Q: What does ML-r2SCAN with spin–orbit coupling give for Ba<sub>2</sub>LiAg<sub>7</sub>Se<sub>7</sub> (P2<sub>1</sub>)?
A: The conduction-band spin splitting is 0.1 meV.

Q: What does ML-HSE06 give for BaLaCuTeO<sub>2</sub> (Cmcm)?
A: The birefringence magnitude is 0.193.

Task: estimate the ML-r2SCAN result for BiGe6S8 (P1).
Answer: 12 component of the elastic stiffness tensor in Voigt notation 13 GPa

Task: estimate the ML-r2SCAN result for Hf12Al8PdAu3 (P4/mmm).
Answer: interband imaginary permittivity ε″ at 5 eV 8.7